Estimated by a model fitted to DFT

Within ML-HSE, N on O's site next to N on O's site in HfO2 (space group Pca21) is found to have a binding energy of the complex (N_O[2+] + N_O[2+] → (N_O–N_O)[4+], isolated defects minus complex) of 2.84 eV.